Compound & Symmetry & Case & Method & Remark & Result \\
\hline
Hf$_{4}$AlC$_{2}$Se & Cm, #8 & - & ML-r2SCAN meta-GGA & - & modulus of elasticity in shear 110 GPa \\
V$_{2}$PdSe$_{6}$ bilayer & - & - & ML-r2SCAN+rVV10 & this method failed a lab check & work of separation 0.378 J m-2 \\
RbSmO$_{2}$(0001)/Li$_{2}$Se(111), lattice match 3 & - & - & ML-r2SCAN+rVV10 with HSE06 band edges & 4f levels left out & VBO (film relative to the substrate) 2.31 eV \\
Ge–Se–S glass (19 at.% Ge, 64 at.% Se and 17 at.% S) & - & - & ML-r2SCAN with HSE06's shift & a learned potential made the glass; this method failed a lab check & estimated Tauc optical gap 1.83 eV \\
amorphous La41Ge30Hf29 oxide & - & - & ML-r2SCAN meta-GGA & a learned potential made the glass & static relative permittivity ε$_{r}$ 17.5 \\
Zr$_{2}$SO$_{6}$ & P-1, #2 & (010) surface plane, from the bulk band edges & ML-r2SCAN+U & - & ionization energy 6.91 eV \\
bilayer Sb2SeS2 & - & - & ML-r2SCAN+rVV10 & this method failed a lab check & work of separation 0.287 J m-2 \\
amorphous La76Te20Ti4 oxide & - & - & ML-r2SCAN+rVV10 & a learned potential made the glass & ΔE$_{f}$ -3.14 eV/atom \\
HfSn on top of GaSb(110) & - & - & ML-r2SCAN meta-GGA & - & interfacial energy γ 0.46 J m-2 \\
V$_{10}$Ga$_{3}$Fe$_{3}$Pd$_{3}$Pt$_{3}$ & P-31m, #162 & migration of the vanadium interstitial, path: the easiest & ML-r2SCAN on a learned potential's paths & - & migration barrier 0.71 eV \\
Er2SiO4Se & Pbcm & (100) surface & ML-r2SCAN meta-GGA & 4f levels left out & ionization energy 5.97 eV \\
RbBa$_{4}$SbTe$_{3}$Se$_{4}$ & P2$_{1}$/c, #14 & - & ML-r2SCAN meta-GGA & - & modulus of elasticity in shear 13.1 GPa \\
Y8C3N & R-3m & (0001) surface & ML-r2SCAN meta-GGA & - & surface energy per unit area 0.93 J m-2 \\
Mn$_{9}$RuCu$_{2}$ & P-3m1, #164 & (0001) surface plane & ML-r2SCAN meta-GGA & - & surface energy per unit area 1.77 J m-2 \\
RhSn on top of Si(100) & - & - & ML-r2SCAN with HSE06 band edges & this method failed a lab check & n-type Schottky barrier height 0.63 eV \\
Ta$_{6}$WRh & I4/mmm, #139 & (105) surface plane & ML-RPBE & - & OH adsorption energy (RPBE) -1.63 eV \\
Ni$_{2}$CoO$_{6}$ & Pc, #7 & Ni and Co on each other's sites, charge: 0 & ML-r2SCAN meta-GGA & - & site-exchange energy for two neighboring atoms -0.02 eV \\
Nb(110)/diamond-type C(001) interface & - & - & ML-r2SCAN+rVV10 & this method failed a lab check & work of separation 4.38 J m-2 \\
Li$_{3}$Al$_{3}$Si$_{3}$S$_{4}$O$_{8}$ & P222, #16 & - & ML-r2SCAN meta-GGA & - & electronic contribution to the dielectric constant from r2SCAN 2.86 \\
silicon scandium yttrium titanium oxide glass (Sc/(Si+Sc+Y+Ti) = 0.3, Y/(Si+Sc+Y+Ti) = 0.09, Ti/(Si+Sc+Y+Ti) = 0.06) & - & - & an ML model of a learned potential & - & density 2.96 g/cc \\
C$_{4}$H$_{5}$YN$_{2}$O$_{7}$S & P2$_{1}$/c, #14 & - & ML-HSE06 hybrid DFT & - & estimated E$_{gap}$ 4.72 eV \\
Mg3Ta3AgF20 & P-1 & - & ML-r2SCAN meta-GGA & - & hole mass 28.0 m_e \\
C20H10F8O4 & P-1 & Cl on O's site, in the growth that favours it most & ML-r2SCAN with HSE06 band edges & further charges may be stable & formation energy with the Fermi level at midgap 1.81 eV \\
tantalum barium oxide glass (Ba/(Ta+Ba) = 0.42) & - & - & ML-r2SCAN+rVV10 & a learned potential made the glass & tensile modulus 57 GPa \\